Estimates for ideal, clean interfaces

Q: What does ML-estimated r²SCAN+rVV10 give for P6/mmm YB2(11-20) on Im-3m Li(110)?
A: The work of separation (WoS) is 1.7 J m-2.

Task: estimate the ML-estimated r²SCAN+rVV10 result for the La(001)/ReB2(10−10) interface (remark: this method has passed no lab check, and failed one on pairs that react).
Answer: interfacial cleavage energy 3.3 J m-2